tetragonal Ir₅ZrP (P4/mmm) by ML-r2SCAN → logarithmic derivative of the magnetic moment with respect to volume 5.27
orthorhombic Sn₃Ni₁₈In₃Ca₂ (Imma) by ML-r2SCAN → logarithmic derivative of the magnetic moment with respect to volume 3.95
rhombohedral Cr₈FeCd₃S₁₆ (R3m) by ML-r2SCAN → logarithmic derivative of the magnetic moment with respect to volume 0.36
orthorhombic Ga₃MnTi₄ (Pmm2) by ML-r2SCAN → logarithmic derivative of the magnetic moment with respect to volume 2.16
Cd3MgIrO6 (P21) by ML-r2SCAN → logarithmic derivative of the magnetic moment with respect to volume 0.23
monoclinic Ta₂Co₂O₇ (C2/m) by ML-r2SCAN+U → logarithmic derivative of the magnetic moment with respect to volume 0.05
monoclinic Mg₂Ga₄Si₂Tc₃Ni (Cm) by ML-r2SCAN → logarithmic derivative of the magnetic moment with respect to volume 3.66
tetragonal Ni₂ZrSi₃ (I4/mmm) by ML-r2SCAN → logarithmic derivative of the magnetic moment with respect to volume 1.87
tetragonal Pt₆Cu₆TaY₄C₅ (P4/mmm) by ML-r2SCAN → logarithmic derivative of the magnetic moment with respect to volume 1.93
tetragonal Nb₂GaCo₁₁Sb₂Mo₂ (P4mm) by ML-r2SCAN → logarithmic derivative of the magnetic moment with respect to volume 1.39
GeCo5 (R-3m) by ML-r2SCAN → logarithmic derivative of the magnetic moment with respect to volume 0.66
hexagonal GaNi₃Cu₂ (P6₃/mmc) by ML-r2SCAN → logarithmic derivative of the magnetic moment with respect to volume 4.74